Estimates, from a fitted model

Columns: ML-estimated fundamental gap [eV]; ML-estimated formation enthalpy [eV/atom]; ML-estimated high-frequency dielectric constant; ML-estimated volume modulus [GPa]; ML-estimated θ_D [K]
Ba4Ge3S9Cl1.8Br0.2: 2.93 -1.6 4.3 32.4 223
Lu0.11Yb0.89VO4: 3.76 -3.1 3.9 144 424
Rb3SbWSe5S: 1.79 -0.9 5.2 16.3 133
BaSeS3: 2.40 -1.1 5.1 26.2 208
Cd0.73Sr0.27F2: 7.10 -2.9 2.3 84 320
K3PIr2N11: 2.38 0.00 4.5 40.6 296
Eu0.5Fe0.5CdGeS4: 2.25 -0.9 5.7 49.2 249
LuAgS2: 2.56 -1.5 6.3 66 213
La2SeS2: 2.64 -2.5 6.7 67 261
K2SnAg0.16Au1.84S4: 2.71 -0.73 5.1 18.2 149
Pr2FeS4: 1.01 -1.8 8 77 297
KAl2O6H6Cl: 6.68 -1.9 2.3 34.1 436
Fe2AsCu2.9Ag0.1S5: 1.05 -0.39 11 70 296
CoInO3: 1.48 -1.6 5.7 204 467
SClO5: 4.72 -0.57 2.7 13.1 231
In3LuO6: 3.29 -2.4 3.9 173 405